Machine-learning estimates, not calculations

{"compound": "tetragonal PaAs2(001) on a cubic MgCu2(100) substrate", "method": "ML-predicted r2SCAN+rVV10", "work of separation W_sep [J/m²]": 1.77}
{"compound": "tetragonal BaAu2O4(110) on a SiO2(101) (I-42d) substrate", "method": "ML-predicted r2SCAN+rVV10", "work of separation W_sep [J/m²]": 2.4}
{"compound": "Pm-3m ThTe(110) on P31c Si3N4(10-10)", "method": "ML-predicted r2SCAN+rVV10", "remark": "this method failed a lab check: work of separation", "work of separation W_sep [J/m²]": 2.42}
{"compound": "orthorhombic Na2PtO2(011) on a monoclinic Cu2SiS3(010) substrate", "method": "ML-predicted r2SCAN+rVV10", "work of separation W_sep [J/m²]": 0.6}
{"compound": "cubic LuMg(111) on a cubic CdSe(111)A substrate", "method": "ML-predicted r2SCAN+rVV10", "remark": "this method failed a lab check: work of separation", "work of separation W_sep [J/m²]": 2.25}
{"compound": "Fm-3m TbAs(100) on F-43m Li2AgSb(100)", "method": "ML-predicted r2SCAN+rVV10", "remark": "this method failed a lab check: work of separation", "work of separation W_sep [J/m²]": 0.94}
{"compound": "trigonal B2O3(01-11) on a cubic ZnTe(110) substrate", "method": "ML-predicted r2SCAN+rVV10", "work of separation W_sep [J/m²]": 0.21}
{"compound": "cubic NbO(110) on a tetragonal GeO2(110) substrate", "method": "ML-predicted r2SCAN+rVV10", "remark": "this method failed a lab check: work of separation", "work of separation W_sep [J/m²]": 1.94}
{"compound": "orthorhombic ScSi(001) on a cubic TbMg(100) substrate", "method": "ML-predicted r2SCAN+rVV10", "work of separation W_sep [J/m²]": 2.31}
{"compound": "tetragonal CdSiAs2(110) on an orthorhombic Sr2Sn(001) substrate", "method": "ML-predicted r2SCAN+rVV10", "work of separation W_sep [J/m²]": 1.14}
{"compound": "P4/mmm FePt(100) on R-3c LaCuO3(01-12)", "method": "ML-predicted r2SCAN+rVV10", "work of separation W_sep [J/m²]": 4.34}
{"compound": "cubic ThN(100) on a cubic NbN(100) substrate", "method": "ML-predicted r2SCAN+rVV10", "work of separation W_sep [J/m²]": 2.02}
{"compound": "I41md TaP(001) on R-3m LaCuO2(11-20)", "method": "ML-predicted r2SCAN+rVV10", "remark": "this method failed a lab check: work of separation", "work of separation W_sep [J/m²]": 2.54}
{"compound": "cubic LaPb3(110) on a tetragonal CuAlTe2(110) substrate", "method": "ML-predicted r2SCAN+rVV10", "remark": "this method failed a lab check: work of separation", "work of separation W_sep [J/m²]": 0.87}
{"compound": "cubic LuIr2(100) on a cubic YNi2(100) substrate", "method": "ML-predicted r2SCAN+rVV10", "work of separation W_sep [J/m²]": 5.23}
{"compound": "trigonal Mg3Sb2(0001) on a trigonal BaMg2Sb2(0001) substrate", "method": "ML-predicted r2SCAN+rVV10", "work of separation W_sep [J/m²]": 1.26}
{"compound": "cubic HfMo2(110) on a cubic Nb3Au(100) substrate", "method": "ML-predicted r2SCAN+rVV10", "work of separation W_sep [J/m²]": 4.7}
{"compound": "tetragonal Nb5Si3(100) on a tetragonal WSi2(001) substrate", "method": "ML-predicted r2SCAN+rVV10", "work of separation W_sep [J/m²]": 4.14}
{"compound": "tetragonal NbGa3(001) on a hexagonal Nd(0001) substrate", "method": "ML-predicted r2SCAN+rVV10", "work of separation W_sep [J/m²]": 2.71}
{"compound": "cubic VRh3(110) on a tetragonal TiSb2(101) substrate", "method": "ML-predicted r2SCAN+rVV10", "work of separation W_sep [J/m²]": 3.56}
{"compound": "hexagonal TaB2(10-12) on a cubic CsH(100) substrate", "method": "ML-predicted r2SCAN+rVV10", "remark": "this method failed a lab check: work of separation", "work of separation W_sep [J/m²]": 1.36}
{"compound": "hexagonal Pm(0001) on a tetragonal Ta2Ni(110) substrate", "method": "ML-predicted r2SCAN+rVV10", "work of separation W_sep [J/m²]": 3.6}
{"compound": "GaSe(0001) (P-6m2) on a tetragonal TeO2(110) substrate", "method": "ML-predicted r2SCAN+rVV10", "work of separation W_sep [J/m²]": 0.21}
{"compound": "I4/mmm Y2BiO2(001) on C2/m Pt3Si(110)", "method": "ML-predicted r2SCAN+rVV10", "work of separation W_sep [J/m²]": 3.33}